Estimated by a model fitted to DFT

Q: What does surrogate HSE06 give for Ni on Hf's site next to Y on Hf's site in polar orthorhombic HfO2 (remark: shallow levels aren't counted)?
A: The -3/-4 level relative to the VBM is 5.21 eV.